Estimated by a model fitted to DFT

P63/mmc Hf3Al3C5(0001) on R-3m GeSb2Te4(0001) was studied in ML-predicted r2SCAN+rVV10 (remark: this method failed a lab check: work of separation), where its work of separation per unit area equals 1.56 J m-2.

the HfSiO4(101) (zircon type)–TiN(001) interface was studied in ML-predicted r2SCAN+rVV10 (remark: this method failed a lab check: a work of adhesion's change between two substrates), where its interface separation energy equals 1.31 J m-2.

Within ML-predicted r2SCAN+rVV10, I41md NbAs(001) on F-43m GaSb(110) (remark: this method failed a lab check: work of separation) is found to have a work of separation per unit area of 2.61 J m-2.

Within ML-predicted r2SCAN+rVV10, K2PtCl6(111)/SrZnO2(001) is found to have a work of separation per unit area of 0.82 J m-2.

Within ML-predicted r2SCAN+rVV10, ScB12(110)/KHgF3(110) (remark: this method failed a lab check: work of separation) is found to have a work of separation per unit area of 3.08 J m-2.

HoHg(100)/ThNi2(0001) was studied in ML-predicted r2SCAN+rVV10, where its work of separation per unit area equals 3.71 J m-2.

Ag2BaSnS4(010)/K2PdCl4(100) was studied in ML-predicted r2SCAN+rVV10, where its work of separation per unit area equals 0.22 J m-2.

Pmmn RuB2(001) on P-4m2 AlInAs2(112) [zincblende (110)] was studied in ML-predicted r2SCAN+rVV10 (remark: this method failed a lab check: work of separation), where its work of separation per unit area equals 1.9 J m-2.